Rough figures, taken from calculations and perturbed at random.

Modelling the GaSb/Al0.25In0.75As heterojunction, strained to InAs (001) with approximate HSE06 + spin-orbit coupling, one finds that the conduction band offset ΔE_c (positive if lower in GaSb) is about -0.54 eV.
Question: For the Cd0.8125Hg0.1875S/MgSe0.75S0.25 heterojunction, strained to InP (001), what is the conduction band offset ΔE_c (positive if lower in Hg0.1875Cd0.8125S) in approximate HSE06 + spin-orbit coupling? Answer: 1.61 eV.
The approximate HSE06 + spin-orbit coupling data give the conduction band offset ΔE_c (positive if lower in CdSe) for the CdSe/CdTe0.1875Se0.8125 heterojunction, strained to GaSb (001) as 0.1 eV.
The approximate HSE06 + spin-orbit coupling value of the conduction band offset ΔE_c (positive if lower in GaAs0.3125Sb0.6875) for the GaSb0.6875As0.3125/Al0.375In0.625As heterojunction, strained to InP (110) is about -0.05 eV.
Applied to the ZnTe0.75Se0.25/MgTe0.625S0.375 heterojunction, strained to GaSb (110), approximate HSE06 + spin-orbit coupling gives the conduction band offset ΔE_c (positive if lower in ZnSe0.25Te0.75) as about 0.5 eV.
What does approximate HSE06 + spin-orbit coupling give for the conduction band offset ΔE_c (positive if lower in CdTe) of the CdTe/Zn0.375Hg0.625Te heterojunction, strained to CdTe (001)? -0.8 eV.
The approximate HSE06 + spin-orbit coupling functional places the conduction band offset ΔE_c (positive if lower in Al0.125Ga0.875P) for the Ga0.875Al0.125P/Al0.75In0.25P heterojunction, strained to GaP (001) at -0.34 eV.
At the approximate HSE06 + spin-orbit coupling level, the conduction band offset ΔE_c (positive if lower in AlAs0.4375Sb0.5625) for the AlSb0.5625As0.4375/Al0.1875Ga0.8125As0.5625Sb0.4375 heterojunction, strained to AlAs0.4375Sb0.5625 (001) is -0.46 eV.
For the GaAs/In0.0625Al0.25Ga0.6875As0.5P0.5 heterojunction, strained to GaAs (001), the conduction band offset ΔE_c (positive if lower in GaAs) at the approximate HSE06 + spin-orbit coupling level of theory is about 0.16 eV.
The conduction band offset ΔE_c (positive if lower in LaScO3) that approximate dielectric-dependent hybrid + spin-orbit coupling assigns to LaScO3/LaAl0.5In0.5O3 on LaAl0.5In0.5O3(001) (remark: this method failed a lab check: barrier for electrons) is -0.2 eV.
In the approximate dielectric-dependent hybrid + spin-orbit coupling description of the NaNb0.75Ta0.25O3/SrTiO3 heterojunction, strained to NdGaO3 (001) (remark: this method failed a lab check: barrier for electrons), the conduction band offset ΔE_c (positive if lower in NaTa0.25Nb0.75O3) is about 0.02 eV.
The approximate HSE06 + spin-orbit coupling functional places the conduction band offset ΔE_c (positive if lower in InP0.625Sb0.375) for the InSb0.375P0.625/InAs heterojunction, strained to InAs (001) at -0.5 eV.
This section concerns the β-In0.5Al0.5GaO3/β-Ga1.75In0.25O3 heterojunction, strained to β-Ga2O3 (010), whose conduction band offset ΔE_c (positive if lower in β-Al0.5In0.5GaO3) in approximate dielectric-dependent hybrid + spin-orbit coupling is -0.1 eV.
The conduction band offset ΔE_c (positive if lower in Cd0.1875Mg0.8125Se) obtained with approximate HSE06 + spin-orbit coupling for the Mg0.8125Cd0.1875Se/MgTe0.1875Se0.8125 heterojunction, strained to InP (001) is 0.2 eV.
We report the approximate dielectric-dependent hybrid + spin-orbit coupling conduction band offset ΔE_c (positive if lower in BaTiO3) for the BaTiO3/SrHf0.5Zr0.5O3 heterojunction, strained to BaTiO3 (001) (remark: this method failed a lab check: barrier for electrons) as about 1.98 eV.
With exchange and correlation described by approximate HSE06 + spin-orbit coupling, the conduction band offset ΔE_c (positive if lower in Al0.125Ga0.875N) for the Ga0.875Al0.125N/AlN heterojunction, strained to AlN (0001) is 1.21 eV.
Using approximate HSE06 + spin-orbit coupling, we find that the conduction band offset ΔE_c (positive if lower in Si) for the Si/Ge0.5Si0.5 heterojunction, strained to Si0.5Ge0.5 (001) is about 0.6 eV.
For MgS0.5Se0.5/Zn0.9375Cd0.0625S0.125Se0.875 on ZnSe(001), approximate HSE06 + spin-orbit coupling gives the conduction band offset ΔE_c (positive if lower in MgS0.5Se0.5) as about -0.47 eV.
